Surrogate-model predictions for possibly hypothetical materials:

crystal & space group & system & method & remark & transition level below conduction band (0/-1) [eV] \\
\hline
InAlN2 & I-42d & Mg on Al's site & ML-r2SCAN with HSE06 band edges & further charges may be stable & 2.0 \\
tetragonal Ga$_{2}$BiS$_{4}$ & P4/nnc & phosphorus substituting for sulfur ($\mathrm{P_{S}}$) & ML-r2SCAN with HSE06 band edges & further charges may be stable & 2.4 \\
tetragonal MgP$_{2}$ & P4$_{3}$2$_{1}$2 & selenium substituting for phosphorus ($\mathrm{Se_{P}}$) & ML-r2SCAN with HSE06 band edges & further charges may be stable & 0.6 \\
monoclinic Ba$_{2}$Zn$_{3}$Si$_{9}$NiO$_{24}$ & P2 & magnesium substituting for silicon ($\mathrm{Mg_{Si}}$) & ML-r2SCAN with HSE06 band edges & further charges may be stable & 4.2 \\
triclinic C$_{11}$H$_{11}$IN$_{2}$O$_{2}$ & P$\bar{1}$ & iodine monovacancy ($\mathrm{V_{I}}$) & ML-HSE06 hybrid DFT & further charges may be stable & 0.7 \\
InAlTe3 & Cc & Ga on In's site & ML-r2SCAN+rVV10 with HSE06 band edges & further charges may be stable & 0.1 \\
Be3Mo2O9 & P21/m & interstitial H & ML-HSE06 hybrid DFT & further charges may be stable & 0.4 \\
triclinic Hg$_{7}$ZnMg$_{9}$Te$_{10}$S$_{7}$ & P$\bar{1}$ & aluminum substituting for magnesium ($\mathrm{Al_{Mg}}$) & ML-r2SCAN+rVV10 with HSE06 band edges & further charges may be stable & 0.0 \\